- Fr2Te (space group Fm-3m): ML-r²SCAN+rVV10 electron effective mass 0.26 m₀
- hexacelsian (BaAl2Si2O8) (space group No. 147): ML-r²SCAN+rVV10 electron effective mass 0.5 m₀
- Tl2UTe3 (space group P21/m): ML-r²SCAN+rVV10 electron effective mass 5 m₀
- rubidium terbium titanium selenide (Rb2Tb2TiSe6) (space group No. 12): ML-DFT-r2SCAN electron effective mass 1.8 m₀
- XeBr2 (space group No. 74): ML-r²SCAN+rVV10 electron effective mass 1.1 m₀
- Rb2LiBiCl6 (space group I4/m): ML-r²SCAN+rVV10 electron effective mass 0.9 m₀
- CuAlSiTe4 (space group No. 82): ML-r²SCAN+rVV10 electron effective mass 0.5 m₀
- ThMn5Be6Pt3F18 (space group P-1): ML-r²SCAN+U electron effective mass 2.2 m₀
- Sr2Sb2O2Te3 (space group No. 12): ML-r²SCAN+rVV10 electron effective mass 0.26 m₀
- K4NaInSn2P6 (space group No. 11): ML-r²SCAN+rVV10 electron effective mass 0.5 m₀
- rubidium strontium bromide (Rb4Sr3Br10) (space group No. 139): ML-r²SCAN+rVV10 electron effective mass 0.4 m₀
- C11H12Ta2OSe (space group P-1): ML-r²SCAN+rVV10 electron effective mass 6 m₀
- TlCoFeF6 (space group P3): ML-r²SCAN+U electron effective mass 34 m₀
- CsSb4F13 (space group No. 82): ML-DFT-r2SCAN electron effective mass 2.2 m₀
- lithium gallium sulfide (LiGaS2) (space group No. 8): ML-DFT-r2SCAN electron effective mass 0.3 m₀
- ordered Ba0.8Ca0.2Cl2 (space group No. 87): ML-r²SCAN+rVV10 electron effective mass 1.2 m₀
- strontium sodium titanium sulfide (SrNa2TiS4) (space group No. 23): ML-DFT-r2SCAN electron effective mass 2.0 m₀
- Ti3BeAg3P3SeS15 (space group No. 2): ML-r²SCAN+rVV10 electron effective mass 4 m₀
- C10Cs2Ag4O8 (space group No. 6): ML-r²SCAN+rVV10 electron effective mass 1.8 m₀
- C20H22N2O10S2Au (space group No. 12): ML-r²SCAN+rVV10 electron effective mass 7 m₀
- Li3Ce2(CO3)4Cl (space group No. 194): ML-r²SCAN+U electron effective mass 38 m₀
- Ba2CeCuMoO7 (space group No. 2): ML-r²SCAN+U electron effective mass 4 m₀
- potassium thallium oxide (KTlO2) (space group No. 194): ML-DFT-r2SCAN electron effective mass 0.3 m₀
- Ti2O(PO4)2 (space group No. 140): ML-DFT-r2SCAN electron effective mass 6 m₀